The (10-11) surface plane of rhombohedral TiPt<sub>6</sub>Sn (space group R-3m, no. 166) was studied in an ML model of the study of adsorption in HSE06+D4 (starting from r2SCAN's structures), where its adsorption energy of S by HSE06+D4 equals -1.98 eV.
Within ML-r2SCAN, the (100) surface of Ta6AlSb (space group Pm-3) is found to have an adsorption energy of S by r2SCAN of -3.52 eV.
The (30-31) surface plane of hexagonal Ho<sub>3</sub>Co<sub>2</sub>Al<sub>4</sub> (space group P-6, no. 174) was studied in an ML model of the study of adsorption in HSE06+D4 (starting from r2SCAN+rVV10's structures), where its adsorption energy of O by HSE06+D4 equals -2.69 eV.
The (100) surface of HfZr3SiN3 (space group Pm-3m) was studied in ML-RPBE, where its adsorption energy of H by RPBE equals -0.25 eV.
Within an ML model of the study of adsorption in HSE06 (starting from r2SCAN's structures), the (112) surface of MgIn6Ga (space group P4/mmm) is found to have an adsorption energy of H by HSE06 of 0.35 eV.
Within ML-RPBE, the (10-10) surface of AlRu2O6 (space group P321) is found to have an adsorption energy of N by RPBE of 1.35 eV.
Within ML-RPBE, the (130) surface plane of orthorhombic V<sub>6</sub>SiO<sub>4</sub> (space group Cmcm, no. 63) is found to have an adsorption energy of OH by RPBE of -1.19 eV.
Within an ML model of the study of adsorption in HSE06+D4 (starting from r2SCAN's structures), the (001) surface plane of tetragonal MgRu<sub>2</sub>Co<sub>3</sub> (space group P4/mmm, no. 123) is found to have an adsorption energy of S by HSE06+D4 of -2.45 eV.
Within an ML model of the study of adsorption in HSE06+D4 (starting from r2SCAN's structures), the (001) surface plane of monoclinic TaCu<sub>2</sub>Au<sub>15</sub>In<sub>2</sub> (space group C2/m, no. 12) is found to have an adsorption energy of H by HSE06+D4 of 0.04 eV.
Within ML-r2SCAN, the (010) surface plane of orthorhombic copper(II) ferrite (CuFe<sub>2</sub>O<sub>4</sub>) (space group Pnma, no. 62) is found to have an adsorption energy of NH3 by r2SCAN of -1.28 eV.
Within ML-r2SCAN, the (110) surface plane of tetragonal CuYTe<sub>2</sub> (space group I-42d, no. 122) is found to have an adsorption energy of H by r2SCAN of 0.86 eV.
Within an ML model of the study of adsorption in HSE06 (starting from r2SCAN's structures), the (100) surface plane of monoclinic La<sub>6</sub>(CH<sub>2</sub>)<sub>2</sub>As<sub>5</sub> (space group P2<sub>1</sub>/c, no. 14) is found to have an adsorption energy of S by HSE06 of -1.73 eV.
The (110) surface plane of orthorhombic MgPb<sub>2</sub>S<sub>5</sub> (space group Cmcm, no. 63) was studied in ML-r2SCAN, where its adsorption energy of O by r2SCAN equals 1.48 eV.
Within ML-RPBE, the (001) face of SmFe2Ga (space group #51) is found to have an adsorption energy of N by RPBE of -0.68 eV.
The (10-2) surface plane of triclinic YTiO<sub>3</sub> (space group P-1, no. 2) was studied in an ML model of the study of adsorption in HSE06+D4 (starting from r2SCAN+rVV10's structures), where its adsorption energy of CO by HSE06+D4 equals -1.17 eV.
The (100) surface plane of cubic MnNiRuSi (space group F-43m, no. 216) was studied in an ML model of the study of adsorption in HSE06 (starting from r2SCAN's structures), where its adsorption energy of Cl by HSE06 equals -1.65 eV.
The (001) surface plane of tetragonal BaCu<sub>6</sub>N<sub>2</sub> (space group P4/mmm, no. 123) was studied in an ML model of the study of adsorption in HSE06 (starting from r2SCAN's structures), where its adsorption energy of CO by HSE06 equals -0.99 eV.
Within an ML model of the study of adsorption in HSE06 (starting from r2SCAN's structures), the (001) surface plane of tetragonal Nb<sub>4</sub>BeSi (space group P4/mcc, no. 124) is found to have an adsorption energy of H by HSE06 of -1.15 eV.
The (0001) surface of Hf2Tc3Ce (space group R-3m) was studied in ML-r2SCAN, where its adsorption energy of S by r2SCAN equals -3.39 eV.
Within ML-RPBE, the (102) surface of LaAg3Al4 (space group P4/mmm) is found to have an adsorption energy of OOH by RPBE of 2.23 eV.
The (001) surface plane of orthorhombic MnReB<sub>4</sub> (space group Pmma, no. 51) was studied in ML-RPBE, where its adsorption energy of O by RPBE equals -0.37 eV.
The (001) surface plane of monoclinic Sc<sub>2</sub>Ni<sub>6</sub>Ga (space group C2/m, no. 12) was studied in ML-r2SCAN, where its adsorption energy of H by r2SCAN equals -0.90 eV.
The (201) surface plane of tetragonal TiAu<sub>2</sub>Sn<sub>3</sub> (space group P4/mmm, no. 123) was studied in ML-BEEF-vdW, on RPBE's structures, where its adsorption energy of N by BEEF-vdW equals -0.64 eV.
Within ML-RPBE, the (0001) surface plane of hexagonal Zr<sub>2</sub>P<sub>2</sub>Te (space group P6<sub>3</sub>/mmc, no. 194) is found to have an adsorption energy of O by RPBE of 0.64 eV.
The (111) surface plane of antifluorite disodium oxide was studied in an ML model of the study of adsorption in HSE06+D4 (starting from r2SCAN's structures), where its adsorption energy of C by HSE06+D4 equals 4.30 eV.
The (211) surface plane of cubic V<sub>6</sub>NiZn (space group Pm-3, no. 200) was studied in an ML model of the study of adsorption in HSE06 (starting from r2SCAN's structures), where its adsorption energy of H by HSE06 equals -1.16 eV.
Within ML-RPBE, the (100) surface of WNiCu2 (space group Pmc21) is found to have an adsorption energy of O by RPBE of -0.67 eV.
The (0001) surface of CoBe3 (space group R-3m) was studied in ML-BEEF-vdW, on RPBE's structures, where its adsorption energy of S by BEEF-vdW equals -2.03 eV.
Within ML-RPBE, the (201) surface plane of cubic BiRhTe (space group P2<sub>1</sub>3, no. 198) is found to have an adsorption energy of C by RPBE of 3.82 eV.
Within ML-RPBE, the (001) surface of Co6Ir4Ti9Sb (space group C2/m) is found to have an adsorption energy of OH by RPBE of -0.49 eV.
Within an ML model of the study of adsorption in HSE06+D4 (starting from r2SCAN's structures), the (110) surface plane of monoclinic In<sub>2</sub>Si<sub>2</sub>S<sub>7</sub> (space group C2/m, no. 12) is found to have an adsorption energy of OH by HSE06+D4 of 1.17 eV.
Within ML-r2SCAN, the (150) surface plane of orthorhombic Li<sub>2</sub>BaAu<sub>3</sub> (space group Cmcm, no. 63) is found to have an adsorption energy of CO by r2SCAN of -0.68 eV.